Machine-learning estimates, not calculations

Task: estimate the ML-estimated r2SCAN+rVV10 result for a Fe₂O₃(011̄2)/Nb₂O₅(100) stack.
Answer: work of separation 2.42 J/m2